Properties predicted by machine learning:

With ML-r²SCAN with HSE06 band edges, we obtain for an YPd3 contact on diamond(001) (remark: this method failed a lab check) an Ec − EF at the interface of 4.4 eV.